1. Te9H18O5 in P2_1: ML-r2SCAN+rVV10 shifted to the HSE06 gap index of refraction at 589 nm 2.70
2. Ce8N4Cl3F9 in Ibam: ML-r2SCAN+U shifted to the HSE06 gap index of refraction at 589 nm 2.01
3. Rb2TcOI5 in Pnma: ML-r2SCAN+rVV10 shifted to the HSE06 gap index of refraction at 589 nm 2.51
4. Tl4HgAt6 in P4/mnc: ML-r2SCAN+rVV10 shifted to the HSE06 gap index of refraction at 589 nm 3.48
5. InP3O9 (indium metaphosphate) in Cc: ML-r2SCAN shifted to the HSE06 gap index of refraction at 589 nm 1.59
6. CsCuCl3 (caesium copper trichloride) in P2_1/c: ML-r2SCAN shifted to the HSE06 gap index of refraction at 589 nm 1.91
7. FrNpTe2 in P6_3/mmc: ML-r2SCAN+rVV10 shifted to the HSE06 gap index of refraction at 589 nm 2.83
8. SrBaTeSe in Pmm2: ML-r2SCAN+rVV10 shifted to the HSE06 gap index of refraction at 589 nm 2.43
9. CaGeVO4 in Pnma: ML-r2SCAN+U shifted to the HSE06 gap index of refraction at 589 nm 1.95
10. C30H26Co3O16 in P-1: ML-r2SCAN+rVV10 shifted to the HSE06 gap index of refraction at 589 nm 1.79
11. Cs4BrClF2 in P2/m: ML-r2SCAN+rVV10 shifted to the HSE06 gap index of refraction at 589 nm 1.61
12. BaSrCaH4Cl2 in P4/nmm: ML-r2SCAN shifted to the HSE06 gap index of refraction at 589 nm 1.92
13. K2TiCuI6 in P2_1/c: ML-r2SCAN+rVV10 shifted to the HSE06 gap index of refraction at 589 nm 2.33
14. AgRhP2O7 in Pbcn: ML-r2SCAN shifted to the HSE06 gap index of refraction at 589 nm 1.92
15. HgMnI4 in R-3m: ML-r2SCAN+U+rVV10 shifted to the HSE06 gap index of refraction at 589 nm 2.47
16. Ba3Mg2(BO3)3F in Pnma: ML-r2SCAN shifted to the HSE06 gap index of refraction at 589 nm 1.70
17. Y2GeS5 in P2_1/c: ML-r2SCAN shifted to the HSE06 gap index of refraction at 589 nm 2.72
18. Tl(NH3)2Br in C2/c: ML-r2SCAN+rVV10 shifted to the HSE06 gap index of refraction at 589 nm 1.87
19. Ca5SnCl12 in C2/m: ML-r2SCAN+rVV10 shifted to the HSE06 gap index of refraction at 589 nm 1.80
20. LiAuBr4 in C2/c: ML-r2SCAN+rVV10 shifted to the HSE06 gap index of refraction at 589 nm 2.78
21. Gd2AlSe2S2O3 in Amm2: ML-r2SCAN shifted to the HSE06 gap index of refraction at 589 nm 2.73
22. ZnSeO3 (zinc selenite) in P2_1/c: ML-r2SCAN shifted to the HSE06 gap index of refraction at 589 nm 1.87
23. Cs5InCl6 in C2/m: ML-r2SCAN+rVV10 shifted to the HSE06 gap index of refraction at 589 nm 1.71
24. Sr3Sm2O6 in R-3c: ML-r2SCAN+U shifted to the HSE06 gap index of refraction at 589 nm 1.94
25. K2LiCaBr5 in Cmc2_1: ML-r2SCAN+rVV10 shifted to the HSE06 gap index of refraction at 589 nm 1.73
26. LiPb2WF8 in P2/m: ML-r2SCAN+U shifted to the HSE06 gap index of refraction at 589 nm 1.81
27. ScGaHfO5 in Cmc2_1: ML-r2SCAN shifted to the HSE06 gap index of refraction at 589 nm 1.93
28. C22H26CdN4O6 in C2: ML-r2SCAN+rVV10 shifted to the HSE06 gap index of refraction at 589 nm 1.72
29. Rb2WBr4F2 in Cm: ML-r2SCAN+U+rVV10 shifted to the HSE06 gap index of refraction at 589 nm 1.91
30. Na2U2SiTe8F2 in Cc: ML-r2SCAN shifted to the HSE06 gap + spin-orbit coupling index of refraction at 589 nm 2.86
31. C18H26N4NiO4 in P-1: ML-r2SCAN+rVV10 shifted to the HSE06 gap index of refraction at 589 nm 1.73
32. ordered CsI0.2Br0.8 in P-42m: ML-r2SCAN+rVV10 shifted to the HSE06 gap index of refraction at 589 nm 1.67